Estimated by a model fitted to DFT

ML-HSE06 gives the Be_Hf-H_i complex in HfO2 (Pca21) a binding energy of the pair in charge state -1 of 1.44 eV.